LaSbSe (112) (P4/nmm) / ML-r2SCAN+rVV10 / surface energy: 0.79 J/m2
thallium(III) fluoride (11-20) (R-3m) / ML-r²SCAN / surface energy: 0.39 J/m2